ML-hybrid DFT (HSE06) predicts that LaBe₂B₃O₈ in No. 1 has a formation energy from the elements of -2.86 eV/atom. ML-RPBE predicts that the (1 3 1) facet of MgPt₄Ag in No. 65 has a ΔE_H (RPBE) of -0.45 eV. ML-DFT (r2SCAN) gives the (1 1 0) facet of KTl₂CoSe₂O₈ in No. 1 a VBM depth below vacuum of 5.24 eV. ML-r2SCAN+rVV10 gives La₂TiO₅(100) grown on NaF(100) (remark: this method failed a lab check) a work of separation of 0.72 J m-2. ML-DFT (r2SCAN) gives Ti₃Zn in No. 139 a formation energy from the elements of -0.10 eV/atom. ML-PBEsol+U gives V₇Ni₁₂AsO₃₂ in No. 14 a total (electronic + ionic) dielectric constant of 11.0. ML-DFT (r2SCAN) predicts that the (1 0 0) facet of Ca₂Mg₂Si in No. 43 has a surface energy per unit area of 0.71 J m-2. ML-DFT (r2SCAN) predicts that W₂P in No. 154 has a predicted VBM–CBM gap of 0.00 eV.